Properties predicted by machine learning for real and hypothetical materials

| Compound | Space group | Method | Result |
|---|---|---|---|
| CuLi2P2O7 | C2/c, #15 | ML-r²SCAN | hole DOS mass m_dh 14.0 mₑ |
| Y5Fe7Ni9 | I-4m2 | ML-r²SCAN | logarithmic derivative of the magnetic moment with respect to volume 0.71 |
| magnesium gallium germanide Mg2GaGe | P-6m2, #187 | ML-r²SCAN | ε″ (interband, 5 eV) 5.54 |
| strontium indium germanide SrInGe | P6_3/mmc, #194 | ML-r²SCAN | ε″ (interband, 1.5 eV) 17.6 |
| Sc2Pd3Mg3 intermetallic | P6_3/mmc, #194 | ML-r²SCAN | ε″ (interband, 1 eV) 37.5 |
| NaRbGeO3 | Pna2_1, #33 | ML-r²SCAN + SOC | r2SCAN-calculated gap including spin-orbit effects 3.93 eV |
| lithium strontium tantalum nitride Li3Sr2TaN4 | C2/c, #15 | ML-r²SCAN | vibrational free energy at 1000 K -235 meV atom⁻¹ |
| yttrium molybdenum oxide Y3MoO7 | P2_12_12_1, #19 | ML-r²SCAN+U | highest LO phonon frequency at Γ 802 cm^-1 |